Q: What does ML-r2SCAN give for AgScS2 (Pna21)?
A: The absolute hydrostatic piezoelectric constant dh is 1.1 pC/N.